| formula | symmetry | system | method | remark | electron affinity [eV] |
|---|---|---|---|---|---|
| cubic ordered Ga0.25Al0.75P | P-43m | (1 1 0) surface, from the bulk band edges | ML-HSE06 | - | 3.77 |
| LaF3 | P-3c1 | (10-10) surface, from the bulk band edges | ML-r²SCAN | - | 0.66 |
| orthorhombic PdBa2O3 | Immm | (0 0 1) surface, from the bulk band edges | ML-HSE06 | - | 1.54 |
| tetragonal Ca2RbBr5 | I4/mcm | (2 1 3) surface, from the bulk band edges | ML-r²SCAN+rVV10 | - | 1.82 |
| tetragonal SnIn2Se | I-42d | (1 1 0) surface, from the bulk band edges | ML-HSE06 | - | 4.63 |
| trigonal IrMnMgO6 | P-31c | (10-12) surface, from the bulk band edges | ML-r²SCAN | - | 5.86 |
| monoclinic CaGe3Se4 | Pm | (0 1 1) surface, from the bulk band edges | ML-HSE06 | - | 3.88 |
| Ba3SrSi2 | P63/m | (10-10) surface, from the bulk band edges | ML-HSE06 | - | 1.92 |
| orthorhombic La4N2Se3 | Pnnm | (0 1 0) surface, from the bulk band edges | ML-r²SCAN | - | 3.08 |
| tetragonal PtBe5Te6 | P42/mmc | (2 2 1) surface, from the bulk band edges | ML-r²SCAN+rVV10 | - | 4.13 |
| monoclinic magnesium pyroarsenate | C2/m | (0 0 1) surface, from the bulk band edges | ML-r²SCAN+U | - | 4.41 |
| monoclinic ordered In0.25Al0.75N | Pm | (0 1 0) surface, from the bulk band edges | ML-HSE06 | - | 2.43 |
| Al3GaN4 | Cm | (001) surface, from the bulk band edges | ML-HSE06 | - | 1.66 |
| rhombohedral Ba2SeO | R-3m | (10-17) surface, from the bulk band edges | ML-HSE06 | - | 1.57 |
| tetragonal calcium orthogermanate | P4122 | (1 0 0) surface, from the bulk band edges | ML-HSE06 | - | 0.88 |
| tetragonal ZnBe3O4 | I-42m | (0 0 1) surface, from the bulk band edges | ML-r²SCAN+rVV10 | - | 0.93 |
| triclinic Mo2Ba4S3O3F8 | P-1 | (1 0 0) surface, from the bulk band edges | ML-HSE06 | - | 3.11 |
| AgRhS2 | R-3m | (0001) surface, from the bulk band edges | ML-r²SCAN | - | 4.05 |
| cubic AlTiRe2 | Fm-3m | (1 1 0) surface, from the bulk band edges | ML-HSE06 | - | 3.68 |
| monoclinic sodium triniobate | P21/c | (0 0 1) surface, from the bulk band edges | ML-r²SCAN | - | 4.89 |
| tetragonal BiHg2AuS4 | I-42m | (1 0 1) surface, from the bulk band edges | ML-r²SCAN | - | 4.80 |
| orthorhombic Be3SiI2 | Fddd | (0 1 0) surface, from the bulk band edges | ML-r²SCAN+rVV10 | - | 3.48 |
| triclinic Sc7Mg2K3As8O27 | P1 | (1 0 0) surface, from the bulk band edges | ML-HSE06 | - | 1.23 |
| monoclinic BaLu3O6H | Cm | (1 1 -3) surface, from the bulk band edges | ML-r²SCAN | - | 0.77 |
| SrTiO3 | Amm2 | (010) surface, from the bulk band edges | ML-HSE06 | - | 3.46 |
| triclinic Bi2TlNbRb3Br15 | P1 | (0 1 0) surface, from the bulk band edges | ML-r²SCAN+rVV10 | - | 4.96 |
| monoclinic Mo3Pr2O12 | C2/c | (1 0 0) surface, from the bulk band edges | ML-r²SCAN | 4f levels left out | 4.22 |
| MgBe4S5 | I-4m2 | (116) surface, from the bulk band edges | ML-HSE06 | - | 2.76 |
| trigonal Zn2CaSb2 | P-3m1 | (10-11) surface, from the bulk band edges | ML-HSE06 | - | 3.47 |
| rhombohedral PtZnF6 | R-3 | (01-12) surface, from the bulk band edges | ML-r²SCAN | - | 6.54 |
| tetragonal Al2GaAg3Se6 | I-4 | (1 0 0) surface, from the bulk band edges | ML-r²SCAN+rVV10 | - | 4.67 |
| cubic Tl3SbS3 | P213 | (2 1 0) surface, from the bulk band edges | ML-HSE06 | - | 3.08 |